Values estimated by a neural network for real and hypothetical materials (not first-principles results):

Formula, Space group, System, Functional, Remark, Result
NaB3, No. 127, Sb on the B site (Sb_B), "an ML model of the study of a defect (r2SCAN, against HSE06's band edges)", further charges may be stable, "defect's formation energy in mid-gap, under the growth that favours it 4.63 eV"
Rh2CuAlSe5, No. 36, "Rh monovacancy (V_Rh), in the growth that favours it most", ML-r2SCAN+rVV10 with HSE06 band edges, further charges may be stable, formation energy with Fermi level in mid gap 1.34 eV
Cu2SiSe3, No. 9, "Se monovacancy (V_Se), in the growth that favours it most", ML-r2SCAN+rVV10 with HSE06 band edges, further charges may be stable, formation energy with Fermi level in mid gap 1.61 eV
CdZnTe2, No. 115, "Li on the Zn site (Li_Zn), in the growth that favours it most", ML-r2SCAN+rVV10 with HSE06 band edges, further charges may be stable, formation energy with Fermi level in mid gap -0.06 eV